Wherever a method is named below, the value is a machine-learned estimate of what it would give, not a calculation or measurement. Some random noise has been added.

The estimated DFT-r2SCAN functional places the relaxed separation work for the TiAl(101)/Ti-terminated Ti₅Si₃(10-11) (Mn5Si3 type) boundary decorated with oxygen at 13.1 atoms per nm² (remark: not checked against measurements) at 2.3 J/m².
Note that the estimated r2SCAN+rVV10 relaxed interfacial work of separation for the Cu(111)-on-NiGe(210) (MnP type) interface carrying an amount of zirconium equivalent to 0.37 ML (remark: this method has passed no lab check, and failed one on pairs that react) is 2.6 J/m².
Applied to an interface between ScGe and SiGe(001) containing sulfur at an interstitial site (remark: an idealized interface), estimated DFT-r2SCAN gives the best-site segregation energy as -1.9 eV.
Estimated DFT-HSE06 interstitial trapping energy (energy before capture minus energy after, neutral charge states throughout) for palladium at an interstitial site added to the vacancy-dopant cluster PV in diamond-cubic germanium: 3.3 eV.
In this work, the trap binding energy (last interstitial only, all species neutral, positive if trapped) for the Ru_i defect added to a vacancy decorated with one In on adjacent substitutional sites in α-Ge at the estimated DFT-HSE06 level is 2.9 eV.
What does estimated DFT-r2SCAN give for the segregation energy per dopant atom of an interface between ZrGe and SiGe(001) containing a single sodium interstitial (remark: an idealized interface)? about -2.0 eV.
Estimated DFT-HSE06 | a vacancy with two Be and two C on neighbouring lattice sites in diamond-cubic Ge (Fd-3m, no. 227) | overall cluster binding energy (all species neutral, positive when more stable than the fully separated parts) | 1.28 eV
The value we adopt for the estimated r2SCAN+rVV10 relaxed work of separation of the interface between K(110) and MoC(10-11) (tungsten carbide type) containing a sheet density of 5.8e14 hydrogen atoms per cm² (remark: this method has passed no lab check, and failed one on pairs that react) is 1.0 J/m².
Note on the vacancy-dopant cluster Sb3V in diamond cubic Si (Fd-3m) with a single chromium interstitial attached: sequential binding energy (energy with which the preformed neutral cluster holds one further neutral interstitial) with estimated DFT-HSE06 is 1.7 eV.
